Machine-learning estimates for real and hypothetical materials (not simulated directly).

1. Ta9Ir5O30 in C2, #5: ML-r2SCANh high-frequency relative permittivity 6.11
2. C3H7NO7Zn(100) in P212121, #19: ML-r²SCAN ionization potential 6.65 eV
3. In in Fm-3m, #225, dilute Hf impurity: ML-r²SCAN impurity solution energy relative to its pure element 0.15 eV
4. RuNb2C in Fmmm, #69: ML-r²SCAN unscreened plasma frequency 4.38 eV